Estimates, from a fitted model

# ML-estimated highest zone-centre phonon frequency [wavenumbers]; ML-estimated shear modulus [gigapascals]; ML-estimated thermal conductivity k [W m⁻¹ K⁻¹]
Cs0.2K1.8V3O8 | 1000 19.1 1.75
Ba3Al0.8La0.2HO4 | 1100 35.7 1.24
NdH12P3O15 | 3100 16.2 1.39
GaSCl | 440 12.4 2.33
Cs2PdCl5.1Br0.9 | 340 6.5 0.66
Pr3SiPO9 | 1100 56 1.73
Ru0.9Pt0.1 [Fd-3m] | 260 177 66
WS2O6 | 1200 14.9 3.57